CdRb2P2Se6 [#14]
functional: ML-r²SCAN+rVV10 shifted to the HSE06 gap
Abbe number: 10.8

Sn2Pd2S15 [#33]
functional: ML-r²SCAN+rVV10 shifted to the HSE06 gap
predicted absorption onset relative to the band gap: 0.133 eV

KLuMo2O8 (potassium lutetium double molybdate) [#15]
functional: ML-r²SCAN
stabilisation energy of the electron polaron: 328 meV

WFeZnHfO8 [#2]
functional: ML-r²SCAN+U shifted to the HSE06 gap
589 nm refractive index: 2.71

CaMgTe2 [R-3m]
functional: ML-r²SCANh
calculated density: 4.52 g/cm3

CdHg2SrF8 [#119]
functional: ML-r²SCAN shifted to the HSE06 gap
Abbe number: 45.2

Sm2SeO6 [#15]
functional: ML-r²SCAN
highest Γ-point LO phonon wavenumber: 857 cm^-1

GaSr2SbSe5 [#36]
functional: ML-r²SCAN+rVV10
energy distance from the lowest conduction band to the next: 0.43 eV

C12H20Cl2ORuS [#2]
functional: ML-r²SCAN+rVV10
predicted volume deformation potential of the band gap aV: 0.07 eV

Bi8Ga2Sc2Ca5 [#160]
functional: ML-r²SCAN+rVV10
density of states at the Fermi energy: 0.177 per eV per atom

CdCuAgSiSe4 [#82], neutral Va_Cu
functional: ML-r²SCAN+rVV10
vacancy-induced Δμ_tot: 0.001 μB

BiSr4SbO [#63]
functional: ML-r²SCAN+rVV10
K/G: 1.48

CoAl(110) deposited on LaScO3(010)
functional: ML-r²SCAN+rVV10
separation between the metal and substrate slabs: 1.84 Å

CdSeO3 (cadmium selenite) [#11]
functional: ML-r²SCAN
vibrational contribution to the free energy at 200 K: 43.6 meV per atom

Zr3GeO8 [#215]
functional: ML-r²SCAN
hydrostatic pressure coefficient of the energy gap: 15 meV/GPa

Ni7Mg47Nd [#72]
functional: ML-r²SCAN
remark: 4f moments left out
maximum local moment m_max: 0.266 μB